Learned estimates of DFT results for real and hypothetical materials (not simulated directly)

Calculations on monoclinic Mg2Al2O5(11-1) surface in #8 with ML-r²SCAN yield a specific surface energy of 1.42 J m⁻².

With ML-r²SCAN, we obtain for LuAg2TePd4Au3 in R3m an estimated band-gap energy of 0.00 eV.

Calculations on In4PtSe7 in Amm2 with ML-r²SCAN yield an estimated band-gap energy of 1.02 eV.

Calculations on rhombohedral Cs2RbLuF6 in #160 (temperature: 300 K) with ML-r²SCAN yield a κ_L (isotopically pure) of 0.62 W/m·K.

Calculations on monoclinic Zn2MoO5(100) surface in #5 with ML-r²SCAN yield a specific surface energy of 0.59 J m⁻².

With ML-r2SCAN+rVV10, we obtain for Ce(001) on Y-terminated YB2(0001) (remark: this method failed a lab check) a W_sep of 2.23 J m⁻².

Calculations on tetragonal Ta5HgBi2 in #123 with ML-r²SCAN yield a shear modulus G of 23.6 GPa.

With ML-r2SCAN+U, we obtain for monoclinic Ca2CoIrO6 in #14 a B_0 of 157 GPa.

With ML-r2SCAN+rVV10, we obtain for a-Si–Al–Ca–O (20 at.% Si, 14.2 at.% Al, 2.2 at.% Ca and 63.6 at.% O) (remark: a learned potential made the glass) a Young's modulus of 82 GPa.

Calculations on Mg3Hf5C in P63/mcm with ML-r²SCAN yield an estimated band-gap energy of 0.00 eV.

With ML-RPBE, we obtain for tetragonal ZrNbSi2(310) surface in #127 a RPBE-calculated nitrogen adsorption energy ΔE_N* of -1.26 eV.

With ML-r2SCAN+rVV10 with HSE06 band edges, we obtain for I-42d CaGeN2(110) on P41212 SiO2(100) a ΔE_v (CaGeN2 relative to SiO2) of 2.65 eV.

Calculations on orthorhombic Ti2GeSi3 in #59 with ML-r²SCAN (remark: without LO-TO splitting) yield a top zone-centre optical mode of 398 cm^-1.

With ML-r²SCAN, we obtain for orthorhombic SrAgScSeS2(130) surface in #63 (from the bulk band edges) an ionization energy of 4.46 eV.

Calculations on hexagonal K18BiP5 in #187 with ML-GW (G0W0@HSE06) yield an estimated band-gap energy of 1.14 eV.

With ML-r2SCAN+rVV10, we obtain for a-NiBH (atomic ratio Ni:B:H = 30:56:14, ρ = 1.720 g/cm³) (remark: a learned potential made the glass) a Young's modulus of 128 GPa.

Calculations on a-Ti–Ge–O (22.7 at.% Ti, 10.7 at.% Ge and 66.7 at.% O) with ML-r2SCAN+rVV10 (remark: a learned potential made the glass) yield an energy of formation ΔE_f of -2.77 eV per atom.

With ML-r²SCAN, we obtain for rhombohedral WCa2Si2O8 in #148 a static dielectric constant of 12.9.

Calculations on P21/m TiS3(10-1) on P63mc CdS(11-20) with ML-r2SCAN+rVV10 with HSE06 band edges yield a ΔE_v (TiS3 relative to CdS) of 0.97 eV.

With ML-r2SCAN with HSE06 band edges, we obtain for CaB6 on ZnO(10-10) (remark: this method failed a lab check) a Schottky barrier height for electrons of -0.13 eV.

Calculations on orthorhombic Ba2Ge2Te5 in #33 with ML-HSE yield an estimated band-gap energy of 1.36 eV.

With ML-r2SCAN with HSE06 band edges, we obtain for a Pt vacancy in monoclinic Ra8PtSi2O14 in #5 (at the defect's most favorable μ limit) (remark: further charges may be stable) a ΔH_f (E_F = E_VBM + E_g/2) of 1.31 eV.

Calculations on rhombohedral AgSmTeSe in #160 with ML-r2SCAN+rVV10 yield a B_0 of 54 GPa.

Calculations on LiMnF4 in I41md (at 300 K) with ML-r2SCAN+U yield a κ_L (isotopically pure) of 3.3 W/m·K.

With ML-r2SCAN+rVV10 with HSE06 band edges, we obtain for a rhombohedral Bi(0001) contact to rhombohedral AgInO2(01-12) (remark: this method failed a lab check) a Schottky barrier height for electrons of 0.02 eV.

With ML-r²SCAN, we obtain for Al in Ru at 850 K a segregation free energy at grain boundaries (ΔF_seg) of -0.36 eV.

Calculations on a B-on-Sb antisite in cubic BSb in #216 with ML-r2SCAN with HSE06 band edges (remark: further charges may be stable) yield an E(0/−1) - E_VBM of 0.11 eV.

With ML-r²SCAN, we obtain for Ti2ZnC in P63/mmc a ρ(300 K) of 30.4 μΩ·cm.

With ML-r2SCAN+rVV10, we obtain for Na(110) on Ni2Si(210) (remark: this method failed a lab check) a W_sep of 1.54 J m⁻².

Calculations on 1L-SnO contacted by IrTe2 with ML-r2SCAN+rVV10 with HSE06 band edges (remark: this method failed a lab check) yield a Schottky barrier height for electrons of 2.26 eV.

With ML-G0W0 with spin-orbit coupling, we obtain for orthorhombic Sb2Sn3 in #62 an estimated band-gap energy of 0.31 eV.

Calculations on an In dopant on a Si site in monoclinic K2Ca6Si4O15 in #13 with ML-r2SCAN with HSE06 band edges (remark: further charges may be stable) yield an E(0/−1) - E_VBM of 1.63 eV.